Output of a DFT surrogate (not calculations).

Ca4In(SH)S5 (space group Cm), (010) surface; ML-r2SCAN meta-GGA; ionization potential (IP): 5.26 eV
Sb4O7(110) slab (space group P2_1/c); ML-r2SCAN+rVV10; ionization potential (IP): 5.81 eV
ZnTe(201) slab (space group P4_2/mnm); ML-r2SCAN+rVV10; ionization potential (IP): 5.48 eV
Sr3As2(110) slab (space group P2/m); ML-r2SCAN meta-GGA; ionization potential (IP): 2.96 eV
K3AsS4 (space group Pnma), (010) surface; ML-r2SCAN meta-GGA; ionization potential (IP): 4.33 eV
DyNiSb (space group F-43m), (100) surface; ML-r2SCAN meta-GGA (remark: 4f levels left out); ionization potential (IP): 3.58 eV
In3LaO6 (space group Pna21), (110) surface; ML-r2SCAN meta-GGA; ionization potential (IP): 5.61 eV
Sb2N3F (space group P21), (001) surface; ML-r2SCAN meta-GGA; ionization potential (IP): 6.34 eV